To the reader: each result here is what a machine-learned model estimates the named functional would give, not a calculation or measurement. Some random noise has been added.

According to surrogate r2SCAN+rVV10, the relaxed separation work for the Ir(111)-on-ZrO2(-111) (baddeleyite structure) interface carrying a sheet density of 6.8e14 Zr atoms per cm² (remark: this method failed a lab check: a work of adhesion's change between two substrates) equals 2.4 J/m2.
The short answer is that the surrogate HSE06 binding energy (neutral pair relative to its separate neutral parts, positive if bound) for SiGe, ordered as zinc blende (the real alloy is random) containing an interstitial Al atom and substitutional O on the Ge site as nearest neighbours is 3.9 eV.
Based on surrogate r2SCAN, the segregation energy (negative when the best interface site is more stable than a site inside the semiconductor) for Si substituting for Ge at the ZrSi/Ge(110) interface (remark: an idealized interface) is estimated at -0.47 eV.
Modelling a single Li interstitial directly beside the Pt-on-Ge substitution in SiGe, ordered as zinc blende (the real alloy is random) with surrogate HSE06, one finds that the neutral complex binding energy is 1.17 eV.
Evaluating the defect-pair binding energy (all species neutral, positive for attraction) for a single N atom replacing Si immediately neighbouring B substituting for Si in SiGe, ordered as zinc blende (the real alloy is random) with surrogate HSE06 gives about 0.9 eV.
For the interface segregation energy (referenced to the dopant inside the semiconductor, negative if the best interface site attracts it) for Rh2Si on SiGe(001) with interstitial Sc at the interface (remark: an idealized interface), the surrogate r2SCAN value is about -2.8 eV.
The surrogate HSE06 functional places the pair stabilization energy (energy saved by combining two neutral defects into a neutral complex) for Mg on the B sublattice adjacent to a vacancy left by a missing As atom in BAs (F-43m) at about 3.0 eV.
Note on a substitutional Ge atom sitting between the ScSi film and the Si(111) surface (remark: an idealized interface): best-site segregation energy (interface minus semiconductor interior) with surrogate r2SCAN is -0.1 eV.
Applied to the nearest-neighbour configuration of the N interstitial and Mg at a site normally held by Zn in ZnS (F-43m), surrogate HSE06 gives the defect binding energy (pair and separate parts all uncharged, positive means bound) as 1.00 eV.
The short answer is that the surrogate HSE06 pair stabilization energy (energy saved by combining two neutral defects into a neutral complex) for Na on the W sublattice and a single Pd adatom side by side in monolayer WS2 is 2.7 eV.
Based on surrogate r2SCAN, the work of separation (relaxed separated slabs minus the joined interface, per unit area, with the impurity on its preferred side) for CuAu(101) in contact with anti-CdI2-type Nb2C(01-11) across an interface containing an amount of P equivalent to 0.62 ML (remark: not checked against measurements) is estimated at 1.1 J/m².
The segregation energy per atom (most stable interface position minus a position inside the semiconductor) obtained with surrogate r2SCAN for a substitutional S atom at an interface site in the HfW2 (relaxed from COD 1538989)/Ge(001) stack (remark: an idealized interface) is about -2.5 eV.
We report the surrogate HSE06 pair binding strength (energy by which the neutral pair lies below its separate neutral constituents) for the 1NN complex of a single Mn atom replacing Si with one Mn atom in an interstitial position in SiGe as about 2.3 eV.
Note on a single Ca vacancy and Br on the F sublattice in adjacent positions in the CaF2 lattice: neutral-pair binding energy with surrogate HSE06 is 2.89 eV.
